These calculated values have been blurred a little, so none is exact

HfSiO4 [I41/amd], Zn migration by the interstitial mechanism, zircon-type, charge 0 by approximate r²SCAN → [0 0 1] migration barrier 0.22 eV
bixbyite In2O3, Mg–vacancy complex (Mg_In–V_In) by approximate HSE → (-1/-3) charge transition level above the VBM 2.47 eV
zinc-blende Si0.5Ge0.5, Sb–F complex (Sb_Si–F_i), ordered alloy structure by approximate HSE (remark: F_i can rearrange into a lower defect) → E_bind (positive if bound) for (Sb_Si–F_i)^{0} from Sb_Si^{+1} + F_i^{-1} 0.07 eV
monoclinic ZrO2, Sc–H complex (Sc_Zr–H_i) by approximate HSE → (0/-2) charge transition level above the VBM 4.24 eV
bulk 2H-WSe2, As hopping between interstitial positions, charge state 0, unpaired electrons: 1 by approximate r²SCAN → migration energy in the (0 0 1) plane 0.62 eV
CdTe, F hopping between interstitial positions, charge state -1 by approximate HSE → migration barrier in all three dimensions 0.99 eV
4H-SiC [P63mc], silicon divacancy (V_Si–V_Si) by approximate HSE (remark: v_Si–v_Si(-1) can rearrange into a lower defect; v_Si–v_Si(-2) can rearrange into a lower defect; the host may rearrange around v_Si–v_Si(-1)) → (-1/-2) charge transition level above the VBM 2 eV
β-Si3N4, B hopping between interstitial positions, charge state -1 by approximate r²SCAN → [0 0 1] migration barrier 0.75 eV
diamond cubic Si [Fd-3m], Sb on Si's site next to Te on Si's site by approximate HSE → E_bind (positive if bound) for (Sb_Si–Te_Si)^{0} from Sb_Si^{+1} + Te_Si^{0} + e⁻ 0.97 eV
wurtzite GaN [P63mc], Mn on Ga's site next to interstitial N by approximate HSE → (0/-1) charge transition level below the CBM 1.05 eV
tetragonal SrTiO3, Mg–Mg complex (Mg_Ti–Mg_Ti) by approximate HSE (remark: sensitive to the host's soft mode; the perfect host can distort, which the reference lacks) → E_bind (positive if bound) for (Mg_Ti–Mg_Ti)^{-4} from Mg_Ti^{-2} + Mg_Ti^{-2} -0.22 eV
monoclinic HfO2 [P21/c], N–Li complex (N_O–Li_i) by approximate HSE (remark: some electrons of N_O–Li_i(-2) may be the host's own; some electrons of Li_i(-1) may be the host's own) → E_bind (positive if bound) for (N_O–Li_i)^{-2} from N_O^{-1} + Li_i^{-1} 0.59 eV
BN [F-43m], Si on B's site next to a vacancy of B by approximate HSE → E_bind (positive if bound) for (Si_B–V_B)^{0} from Si_B^{+1} + V_B^{-1} 1.41 eV
InGaZnO4 [P2/m], Al on Zn's site next to a vacancy of In, an ordered alloy by approximate HSE (remark: Al_Zn–v_In can rearrange into a lower defect) → E_bind (positive if bound) for Fermi energy at the conduction band edge 0.96 eV
tetragonal SnO, Al hopping between interstitial positions, charge state +3 by approximate r²SCAN (remark: The lowest form's or the saddle's largest moves, in the smaller cell and then in HSE06, add up to over 0.8 Å, so HSE06's value is less sure) → migration energy in the (0 0 1) plane 1.87 eV
sapphire (Al2O3), Y–H complex (Y_Al–H_i) by approximate HSE → E_bind (positive if bound) for neutral defects 0.73 eV